# Estimates from a network trained on simulations for real and hypothetical materials (not simulated directly)

[ML-r²SCAN+U] SrMn(TeO4)2 (space group R-3), at 300 K: lattice thermal conductivity in 100 nm grains = 1.11 W/(m K)
[ML-r²SCAN+rVV10] Al4Sb3As (space group No. 215), at 300 K: lattice thermal conductivity in 100 nm grains = 13.6 W/(m K)